# Properties predicted by machine learning for possibly hypothetical materials

The (01-12) surface of Pd2GaTe3 (P-3m1) was studied in ML-DFT-r2SCAN, where its adsorption energy of NH3 by r2SCAN equals -0.67 eV. The V(Zn) (q = 0) defect in Y3Ni13Zn2 (#191) (in the zinc-rich limit) was studied in ML-DFT-r2SCAN, where its formation energy equals 1.97 eV. Within ML-DFT-r2SCAN, PdIr3Al4 (#121) is found to have a shear modulus of 94 GPa. Within ML-r²SCAN+rVV10 with HSE06 band edges, the Ni(110)–monolayer PdS2 interface (remark: this method failed a lab check) is found to have an electron barrier of 0.87 eV. Within ML-DFT-r2SCAN, SnSbSe2F (#4) is found to have an electronic permittivity by r2SCAN of 9.6. Y2MgNSe2F (P21/m) was studied in ML-GW (G0W0 from HSE06), where its predicted band gap equals 3.77 eV. a (211)-oriented Sc3MgO surface (#221) was studied in ML-DFT-r2SCAN, where its work function equals 3.33 eV. Within ML-r²SCAN on a learned potential's paths, Ta migration by the interstitial mechanism in NaLaTa2O7 (Imma) (charge: 2, path: the easiest) is found to have a migration barrier of 2.07 eV.